## crystalline Ta$_{3}$ZrN$_{4}$ in contact with HfSiO$_{4}$
ML-DFT (r2SCAN) results
remark: a learned potential made the glass; this method failed a lab check
effective work function: 4.8 eV

## VZn in contact with ZrO$_{2}$
ML-DFT (r2SCAN) results
remark: a learned potential made the glass; this method failed a lab check
effective work function: 3.9 eV

## Sb$_{3}$Hf in contact with Al$_{2}$O$_{3}$
ML-DFT (r2SCAN) results
remark: a learned potential made the glass; this method failed a lab check
effective work function: 4.5 eV

## IrSi3 on amorphous ZrO2 with 4.5 O/nm² between them
ML-DFT (r2SCAN) results
remark: a learned potential made the glass; this method failed a lab check
effective work function: 3.9 eV

## crystalline Zr3ScN4 on amorphous HfO2 with 7 O/nm² between them
ML-DFT (r2SCAN) results
remark: a learned potential made the glass; this method failed a lab check
effective work function: 4.4 eV

## W$_{3}$V in contact with HfO$_{2}$
ML-DFT (r2SCAN) results
remark: a learned potential made the glass; this method failed a lab check
effective work function: 3.8 eV

## largely disordered Zr$_{3}$Ni in contact with Al$_{2}$O$_{3}$
ML-DFT (r2SCAN) results
remark: a learned potential made the glass; this method failed a lab check
effective work function: 3.6 eV

## crystalline Ti$_{3}$WC$_{4}$ in contact with HfSiO$_{4}$
ML-DFT (r2SCAN) results
remark: a learned potential made the glass; this method failed a lab check
effective work function: 4.5 eV

## crystalline Ti$_{3}$TaC$_{4}$ in contact with Al$_{2}$O$_{3}$
ML-DFT (r2SCAN) results
remark: a learned potential made the glass; this method failed a lab check
effective work function: 4.3 eV

## crystalline Pt$_{3}$Nb in contact with Al$_{2}$O$_{3}$, with 7 O/nm² at the interface
ML-DFT (r2SCAN) results
remark: a learned potential made the glass; this method failed a lab check
effective work function: 6.0 eV

## crystalline Pt$_{3}$W in contact with Al$_{2}$O$_{3}$, with 7 O/nm² at the interface
ML-DFT (r2SCAN) results
remark: a learned potential made the glass; this method failed a lab check
effective work function: 6.3 eV

## crystalline HfSnN$_{2}$ in contact with Al$_{2}$O$_{3}$, with 2 O/nm² at the interface
ML-DFT (r2SCAN) results
remark: a learned potential made the glass; this method failed a lab check
effective work function: 4.2 eV

## Ta$_{3}$Sc in contact with SiO$_{2}$
ML-DFT (r2SCAN) results
remark: a learned potential made the glass; this method failed a lab check
effective work function: 3.6 eV

## crystalline Ti$_{3}$HfN$_{4}$ in contact with Al$_{2}$O$_{3}$
ML-DFT (r2SCAN) results
remark: a learned potential made the glass; this method failed a lab check
effective work function: 3.3 eV

## largely disordered Lu$_{3}$Nb in contact with Al$_{2}$O$_{3}$, with 2 O/nm² at the interface
ML-DFT (r2SCAN) results
remark: a learned potential made the glass; this method failed a lab check
effective work function: 3.3 eV

## crystalline NbW in contact with HfO$_{2}$
ML-DFT (r2SCAN) results
remark: a learned potential made the glass; this method failed a lab check
effective work function: 3.9 eV

## crystalline Ag$_{3}$NbN$_{4}$ in contact with ZrO$_{2}$, with 7 O/nm² at the interface
ML-DFT (r2SCAN) results
remark: a learned potential made the glass; this method failed a lab check
effective work function: 5.0 eV

## SnV on amorphous SiO2
ML-DFT (r2SCAN) results
remark: a learned potential made the glass; this method failed a lab check
effective work function: 4.4 eV

## crystalline Ru$_{3}$Sc in contact with Al$_{2}$O$_{3}$, with 4.5 O/nm² at the interface
ML-DFT (r2SCAN) results
remark: a learned potential made the glass; this method failed a lab check
effective work function: 4.4 eV

## largely disordered MgPt on amorphous Al2O3
ML-DFT (r2SCAN) results
remark: a learned potential made the glass; this method failed a lab check
effective work function: 4.0 eV

## Y3Lu on amorphous ZrO2
ML-DFT (r2SCAN) results
remark: a learned potential made the glass; this method failed a lab check
effective work function: 3.6 eV

## crystalline MoTaN$_{2}$ in contact with Al$_{2}$O$_{3}$, with 4.5 O/nm² at the interface
ML-DFT (r2SCAN) results
remark: a learned potential made the glass; this method failed a lab check
effective work function: 4.9 eV

## Si in contact with Al$_{2}$O$_{3}$
ML-DFT (r2SCAN) results
remark: a learned potential made the glass; this method failed a lab check
effective work function: 3.9 eV

## crystalline PdTiC$_{2}$ in contact with ZrO$_{2}$
ML-DFT (r2SCAN) results
remark: a learned potential made the glass; this method failed a lab check
effective work function: 4.2 eV